Surrogate-model predictions

Within ML-predicted HSE06, the nearest-neighbour pair of the W-on-Hf substitution and P at a site normally held by Hf in polar orthorhombic HfO2 (remark: shallow levels aren't counted) is found to have a CBM-referenced depth of ε(+2/+1) of 2.55 eV.